Machine-learning estimates, not calculations

{"compound": "Cmcm ZrTe5(021) on Pmmn Ag3Sn(100)", "method": "ML-r2SCAN+rVV10", "work of separation [J/m²]": 0.65}
{"compound": "Pnma NiSi(001) on Fddd TiGe2(111)", "method": "ML-r2SCAN+rVV10", "work of separation [J/m²]": 2.2}
{"compound": "KCl(110) [Fm-3m]/TiO2(110) [P42/mnm] interface", "method": "ML-r2SCAN+rVV10", "work of separation [J/m²]": 0.6}
{"compound": "CaUO4(01-12) [R-3m]/GaN(10-10) [P63mc] interface", "method": "ML-r2SCAN+rVV10", "work of separation [J/m²]": 1.14}